Machine-learning estimates, not calculations

We ran ML-predicted r2SCAN+rVV10 on trigonal ZrSe2(0001) with a hexagonal AuSn(0001) overlayer (remark: this method failed a lab check: work of separation) and found that its separation work is 0.58 J m-2.